A fitted model's guesses for known or invented materials:

crystal, symmetry, system, theory, migration energy [eV]
La₆Pt₇Al₁₆, Fm3̄m, "Al interstitial migration, path: the easiest", ML-r2SCAN on a learned potential's paths, 1.63
ordered GaAs₀.₅P₀.₅, P4̄m2, "Ga diffusion via vacancies, ion charge: 3, path: the easiest", ML-HSE06 on a learned potential's paths, 1.89
BaCuO2, Cmcm, "Ba migration by the vacancy mechanism, charge: 2, path: the easiest", ML-HSE06 on a learned potential's paths, 1.33
Ca₃MoO₅, P6₃/mmc, "Mo interstitial migration, ion charge: 3, path: the easiest", ML-HSE06 on a learned potential's paths, 1.12